Machine-learning estimates, not calculations

ML-predicted HSE predicts that the Ag_Si–Bi_Si center in Si (remark: shallow levels aren't counted) has a donor level (0/+) above Ev of 0.33 eV. ML-HSE predicts that the B_In–In_O center in ZnGaInO₄ [#10] (ordered alloy) (remark: shallow levels aren't counted) has a transition level (3+/5+) above Ev of 0.97 eV. estimated HSE gives As on O's site next to Cd on Ce's site in ceria (CeO2) [Fm-3m] (remark: shallow levels aren't counted) a transition level (3+/5+) above Ev of 1.08 eV. surrogate HSE gives the N_O–Sc_Hf center in monoclinic HfO₂ (remark: shallow levels aren't counted) a transition level (2-/+) above Ev of 2.12 eV. ML-HSE gives Se on O's site next to interstitial vanadium (V, which isn't a vacancy) in monoclinic ZrO2 [P21/c] (remark: shallow levels aren't counted) a double acceptor level (2-/-) above Ev of 5.15 eV. surrogate HSE predicts that the Sc_Ga–Gaᵢ center in GaP (remark: shallow levels aren't counted) has a transition level (-/+) above Ev of 2.04 eV. surrogate HSE gives the C_N–Hf_Ga center in GaN (remark: shallow levels aren't counted) a donor level (0/+) above Ev of 0.32 eV. surrogate HSE gives the Mg_Hf–Te_O center in ZrHfO₄ [#7] (ordered alloy) (remark: shallow levels aren't counted) a transition level (2+/4+) above Ev of 1.55 eV. ML-predicted HSE predicts that a vacancy of O next to interstitial Li in cubic Y2O3 [Ia-3] (remark: shallow levels aren't counted) has a triple donor level (2+/3+) above Ev of 2.82 eV. surrogate HSE predicts that Ge on Zn's site next to interstitial O in wurtzite ZnO [P63mc] (remark: shallow levels aren't counted) has a double donor level (+/2+) above Ev of 2.03 eV. estimated HSE predicts that the Mo_Al–Sn_Al center in α-Al₂O₃ (remark: shallow levels aren't counted) has a triple acceptor level (3-/2-) above Ev of 7.8 eV. ML-predicted HSE gives the Lu_Ge–Cuᵢ center in rutile GeO₂ (remark: shallow levels aren't counted) a donor level (0/+) above Ev of 2.19 eV. ML-HSE predicts that the C_La–In_La center in hexagonal La₂O₃ [#164] (remark: shallow levels aren't counted) has a double donor level (+/2+) above Ev of 0.67 eV. ML-predicted HSE predicts that the C_Cu–Crᵢ center in cuprite (Cu₂O) (remark: shallow levels aren't counted) has a donor level (0/+) above Ev of 1.65 eV. ML-HSE predicts that the P_Al–Si_Al center in AlN (remark: shallow levels aren't counted) has a transition level (+/3+) above Ev of 3.18 eV. ML-HSE predicts that the B_Si–Y_Si center in low quartz (SiO₂) (remark: shallow levels aren't counted) has an acceptor level (-/0) above Ev of 2.24 eV. surrogate HSE predicts that the Sc_Si–Nᵢ center in 4H-SiC [#186] (remark: shallow levels aren't counted) has a donor level (0/+) above Ev of 0.62 eV. ML-HSE gives the Mg_Ga–Te_O center in beta-Ga₂O₃ [#12] (remark: shallow levels aren't counted) a transition level (+/3+) above Ev of 1.37 eV. ML-predicted HSE predicts that Si on Sn's site next to interstitial Mn in rutile SnO2 [P42/mnm] (remark: shallow levels aren't counted) has a triple donor level (2+/3+) above Ev of 1.43 eV. ML-predicted HSE predicts that the Feᵢ–Oᵢ center in c-In₂O₃ (remark: shallow levels aren't counted) has a triple donor level (2+/3+) above Ev of 0.58 eV. ML-HSE predicts that the Ba_Si–O_N center in Si₂N₂O [#36] (remark: shallow levels aren't counted) has an acceptor level (-/0) above Ev of 1.81 eV. surrogate HSE gives the Sb_Sc–Hᵢ center in cubic Sc₂O₃ (remark: shallow levels aren't counted) a transition level (3-/-) above Ev of 5.34 eV. ML-predicted HSE gives the Nb_Zr–Ti_Zr center in zircon (ZrSiO₄) (remark: shallow levels aren't counted) a triple acceptor level (3-/2-) above Ev of 6.36 eV. estimated HSE gives the Ga_Ge–Zn_Ge center in Ge (remark: shallow levels aren't counted) a double acceptor level (2-/-) above Ev of 0.27 eV. ML-HSE predicts that the Cu_Be–Crᵢ center in bromellite (BeO) (remark: shallow levels aren't counted) has a triple donor level (2+/3+) above Ev of 1.06 eV. estimated HSE gives the P_C–Clᵢ center in diamond (C) (remark: shallow levels aren't counted) a double donor level (+/2+) above Ev of 1.68 eV. ML-predicted HSE predicts that the C_Si–C_Si center in beta-Si₃N₄ [#176] (remark: shallow levels aren't counted) has an acceptor level (-/0) above Ev of 3.65 eV. ML-estimated HSE gives the Cd_Mg–Cd_Mg center in MgO (remark: shallow levels aren't counted) an acceptor level (-/0) above Ev of 6.34 eV. ML-predicted HSE gives the In_Zn–Cᵢ center in ZnSe (remark: shallow levels aren't counted) a double donor level (+/2+) above Ev of 0.2 eV. estimated HSE gives the As_B–P_As center in c-BAs (remark: shallow levels aren't counted) a double donor level (+/2+) above Ev of 0.59 eV.